Rough figures, taken from calculations and perturbed at random.

Using approximate PBE0, we find that the transition level ε(0/-1) measured from the VBM for Al replacing Hf neighboring Ba replacing Hf in monoclinic hafnia (P2_1/c, monoclinic) (remark: the host may rearrange around Al_Hf–Ba_Hf(0); the host may rearrange around Al_Hf–Ba_Hf(-1)) is about 0.8 eV.
The approximate HSE06 result for the transition level ε(+1/0) measured from the VBM of W replacing Hf neighboring a vacancy on the O sublattice in monoclinic hafnia (P2_1/c, monoclinic) is 3.65 eV.
Using approximate HSE06, we find that the transition level ε(0/-1) measured from the VBM for a vacancy on the O sublattice neighboring a vacancy on the O sublattice in hexagonal germania is about 5.3 eV.
The table lists the approximate HSE06 transition level ε(+1/0) measured from the VBM for a N self-interstitial in wurtzite aluminum nitride (P6_3mc, hexagonal) as about 2.30 eV.
Entry for Al replacing La neighboring a vacancy on the O sublattice in A-lanthana: approximate r2SCAN transition level ε(-1/-2) measured from the VBM = about 4.2 eV.
The approximate HSE06 value of the transition level ε(-3/-4) measured from the VBM for Ti replacing Hf neighboring interstitial N in monoclinic hafnia (remark: Ti_Hf–N_i(-3) can rearrange into a lower defect; a lower state of Ti_Hf–N_i(-4) may be missing; Ti_Hf–N_i can rearrange into a lower defect) is 5.0 eV.
We consider Re replacing W neighboring a vacancy on the W sublattice in 2H-tungsten diselenide (remark: at or just beyond a band edge in HSE06), for which the approximate r2SCAN transition level ε(+1/0) measured from the VBM is about 0.1 eV.
When Ag on Zn's site next to Ga on Zn's site in wurtzite ZnO (P63mc) is treated with approximate PBE0, the transition level ε(+1/0) measured from the VBM is 0.90 eV.
The short answer is that the approximate HSE06 transition level ε(+2/0) measured from the VBM for interstitial H neighboring interstitial H in zinc-blende ZnS (F-43m, cubic) is 0.52 eV.
The approximate PBE0 transition level ε(+1/0) measured from the VBM for Lu replacing Hf neighboring Zr replacing Hf in monoclinic hafnia (P2_1/c, monoclinic) is about 1.28 eV.
In the approximate r2SCAN description of C replacing N neighboring Mg replacing Ga in alpha-gallium nitride, the transition level ε(-1/-2) measured from the VBM is 1.4 eV.
With exchange and correlation described by approximate PBE0, the transition level ε(+1/0) measured from the VBM for O replacing N neighboring a vacancy on the Al sublattice in wurtzite aluminum nitride is 1.29 eV.
Estimated transition level ε(+2/+1) measured from the VBM for an O self-interstitial neighboring an O self-interstitial in monoclinic zirconium dioxide (approximate HSE06): about 0.99 eV.
